# Machine-learning estimates for possibly hypothetical materials (not first-principles results)

Formula & Functional & Density [g/cm3] \\
\hline
amorphous Sb22Te78 & an ML model of a learned potential & 6.09 \\
amorphous Si18Sb16Ga27Te39 & an ML model of a learned potential & 4.98 \\
amorphous Si56Sr23Al15Ti6 oxide & an ML model of a learned potential & 2.91 \\
amorphous (SiO2)0.492(SrO)0.268(Y2O3)0.117(TiO2)0.123 & an ML model of a learned potential & 3.66 \\
amorphous Sb35S7Se36Te22 & an ML model of a learned potential & 5.33 \\
amorphous (Al2O3)0.309(SiO2)0.374(La2O3)0.187(Ta2O5)0.13 & an ML model of a learned potential & 4.61 \\
amorphous (MgO)0.63(Al2O3)0.185(Ta2O5)0.185 & an ML model of a learned potential & 4.93 \\
amorphous As69Y31 oxynitride with 32% N & an ML model of a learned potential & 4.60 \\
amorphous (Ga2O3)0.587(TiO2)0.413 & an ML model of a learned potential & 4.34 \\
amorphous (SiO2)0.901(Ta2O5)0.099 & an ML model of a learned potential & 3.07 \\
amorphous Si56Se44 & an ML model of a learned potential & 3.24 \\
amorphous Si5Te29Se66 & an ML model of a learned potential & 4.55 \\
amorphous Ge6Te8Se57S29 & an ML model of a learned potential & 3.68 \\
amorphous (La2O3)0.259(SiO2)0.519(Y2O3)0.17(Al2O3)0.052 & an ML model of a learned potential & 4.65 \\
amorphous As32Sb17Te13Se38 & an ML model of a learned potential & 4.88 \\
amorphous Ge9As18Se73 & an ML model of a learned potential & 4.10 \\
amorphous (Al2O3)0.338(SiO2)0.592(Sc2O3)0.07 & an ML model of a learned potential & 2.63 \\
amorphous Si66Ta34 oxynitride with 39% N & an ML model of a learned potential & 4.57 \\
amorphous Si0.62Ta0.26Al0.12O1.505N0.376 & an ML model of a learned potential & 3.88 \\
amorphous As60Sc20Zn20 oxynitride with 21% N & an ML model of a learned potential & 4.15 \\
amorphous (SiO2)0.734(Al2O3)0.222(Ta2O5)0.044 & an ML model of a learned potential & 2.73 \\
amorphous Si0.67Al0.22Y0.11O1.289N0.364 & an ML model of a learned potential & 2.90 \\
amorphous Ga35S10Se35Te20 & an ML model of a learned potential & 4.62 \\
amorphous Te72Ti28 oxynitride with 36% N & an ML model of a learned potential & 4.70 \\